Estimates, from a fitted model

Columns: ML-estimated band gap [electron volts]; ML-estimated Debye temperature [K]; ML-estimated shear modulus [GPa]; ML-estimated incompressibility [gigapascals]; ML-estimated thermal conductivity [W/(m K)]
Tl4PbI1.68Te4.32, 0.8, 110, 10, 21.9, 0.345
ZnK2GeTe4, 1.2, 160, 10, 18.9, 0.80
Cu2YO4, 1.0, 470, 64, 158, 4.34
Na3AlB8O15 (space group P21/c), 5.1, 500, 28, 45.1, 2.92
Nd4Zr3S3N6, 2.0, 390, 66, 123, 4.25
K0.3Tl2.7AsO4, 3.0, 160, 10, 25.7, 0.82
AgTl2SbSe4, 0.9, 130, 11, 25.8, 0.349
Gd4Ti(SO)4, 1.1, 330, 48, 97, 1.56
Rb0.6Cs0.4ZnAsSe3, 2.0, 160, 11, 18.3, 0.57
Al0.9Ga0.1Ag9Se6, 1.0, 150, 13, 52, 0.250
Ce(CuSe)3, 1.0, 240, 27, 62, 1.11
KSnAgS3, 2.2, 190, 12, 24.0, 0.57
TlIn0.3Sc0.7Te2.04, 0.57, 160, 18, 28.8, 0.60
BaSiSb2 (space group Pna21, orthorhombic), 0.8, 190, 18, 37.9, 2.29
K3P6N11 (space group P213, cubic), 4.8, 590, 56, 90, 7.9
RbNaGe2H4O7, 5.2, 330, 18, 36.2, 1.41